an ML model of a dielectric-dependent hybrid with spin–orbit coupling gives the SrZrxTi1−xO3 (x = 0.5)–LaLuO3 heterointerface (substrate: Ba0.5Sr0.5ZrO3(001)) (remark: this method failed a lab check) a hole barrier from the first layer into the second of -0.33 eV.

ML-r2SCAN+rVV10 gives Ba5Si2As (I4/mcm, #140) a predicted band gap of 0.00 eV.